Estimates from a network trained on simulations for materials that may not exist

Task: estimate the ML-r2SCAN+rVV10 result for amorphous (HfO2)0.63(BaO)0.23(WO3)0.14 (remark: a learned potential made the glass).
Answer: density 7.7 g/cm3

Q: What does ML-r2SCAN+rVV10 give for amorphous Zr0.6Sr0.27Y0.13O0.903N0.508 (remark: a learned potential made the glass)?
A: The density is 5.1 g/cm3.

Q: What does ML-r2SCAN+rVV10 give for amorphous (MgO)0.428(HfO2)0.416(Ta2O5)0.156 (remark: a learned potential made the glass)?
A: The density is 7.4 g/cm3.

Task: estimate the ML-r2SCAN+rVV10 result for amorphous Ag39Se61 (remark: a learned potential made the glass).
Answer: density 6.6 g/cm3

Task: estimate the ML-r2SCAN+rVV10 result for amorphous B54Zn23Si18Al5 oxide (remark: a learned potential made the glass).
Answer: density 2.7 g/cm3

Q: What does ML-r2SCAN+rVV10 give for amorphous (GeO2)0.348(ZnO)0.337(Na2O)0.124(WO3)0.191 (remark: a learned potential made the glass)?
A: The density is 4.9 g/cm3.

Q: What does ML-r2SCAN+rVV10 give for amorphous Si38Ti37Bi25 oxide (remark: a learned potential made the glass)?
A: The density is 4.6 g/cm3.

Q: What does ML-r2SCAN+rVV10 give for amorphous Si0.45Hf0.41Al0.14O1.789N0.094 (remark: a learned potential made the glass)?
A: The density is 5.3 g/cm3.

Q: What does ML-r2SCAN meta-GGA give for amorphous Co53Nb38Fe9 (at.%) (remark: a learned potential made the glass)?
A: The density is 8.7 g/cm3.

Task: estimate the ML-r2SCAN+rVV10 result for amorphous (Y2O3)0.305(Al2O3)0.258(HfO2)0.438 (remark: a learned potential made the glass).
Answer: density 6.0 g/cm3

Q: What does ML-r2SCAN+rVV10 give for amorphous (In2O3)0.306(Ga2O3)0.306(SnO2)0.194(ZnO)0.194 (remark: a learned potential made the glass)?
A: The density is 6.2 g/cm3.

Task: estimate the ML-r2SCAN+rVV10 result for amorphous (SiO2)0.72(HfO2)0.18(ZrO2)0.1 (remark: a learned potential made the glass).
Answer: density 3.6 g/cm3

Q: What does ML-r2SCAN+rVV10 give for amorphous Co15Te85 (at.%) (remark: a learned potential made the glass)?
A: The density is 5.8 g/cm3.

Task: estimate the ML-r2SCAN+rVV10 result for amorphous B69Ge23Ir8 oxide (remark: a learned potential made the glass).
Answer: density 2.8 g/cm3

Task: estimate the ML-r2SCAN meta-GGA result for amorphous Ta48Cu31N21 (remark: a learned potential made the glass).
Answer: density 13.3 g/cm3

Task: estimate the ML-r2SCAN meta-GGA result for amorphous Fe54Co13B33 (at.%) (remark: a learned potential made the glass).
Answer: density 7.3 g/cm3

Task: estimate the ML-r2SCAN meta-GGA result for amorphous Co63Ba28Fe9 (at.%) (remark: a learned potential made the glass).
Answer: density 6.1 g/cm3

Q: What does ML-r2SCAN+rVV10 give for amorphous Ga51Sn27Ge13Al9 oxide (remark: a learned potential made the glass)?
A: The density is 5.4 g/cm3.

Q: What does ML-r2SCAN+rVV10 give for amorphous (BaO)0.817(Nb2O5)0.183 (remark: a learned potential made the glass)?
A: The density is 5.2 g/cm3.

Task: estimate the ML-r2SCAN meta-GGA result for amorphous Nb37W19Zr13P31 (at.%) (remark: a learned potential made the glass).
Answer: density 8.9 g/cm3

Task: estimate the ML-r2SCAN+rVV10 result for amorphous (Al2O3)0.55(SiO2)0.333(Ta2O5)0.117 (remark: a learned potential made the glass).
Answer: density 3.9 g/cm3

Q: What does ML-r2SCAN+rVV10 give for amorphous (CaO)0.701(Al2O3)0.299 (remark: a learned potential made the glass)?
A: The density is 3.0 g/cm3.

Q: What does ML-r2SCAN+rVV10 give for amorphous Al0.88Si0.12O0.796N0.509 (remark: a learned potential made the glass)?
A: The density is 3.1 g/cm3.

Q: What does ML-r2SCAN+rVV10 give for amorphous (Bi2O3)0.504(ZrO2)0.496 (remark: a learned potential made the glass)?
A: The density is 7.5 g/cm3.